Output of a DFT surrogate for real and hypothetical materials (not calculations).

ML-r²SCAN+rVV10 gives triclinic Hf2PtS5 [P1, triclinic] a heat of formation of -1.40 eV/atom.
ML-r2SCAN predicts that FrNb(PO4)2 [P-3] has a heat of formation of -2.61 eV/atom.